Estimated by a model fitted to DFT

ML-estimated r2SCAN+rVV10 predicts that bcc Ta (111) with a trigonal ZrTe2 (0001) overlayer has a separation work of 1.82 J/m2.